Estimated by a model fitted to DFT

When HoTl (111) (Pm3̄m) grown on TbHg (110) (Pm3̄m) is calculated with estimated r²SCAN+rVV10, the work of interfacial separation is 2.1 J/m².
When FePd (001) (P4/mmm) grown on Ti₈C₅ (011̄2) (R3̄m) is calculated with estimated r²SCAN+rVV10, the work of interfacial separation is 4.3 J/m².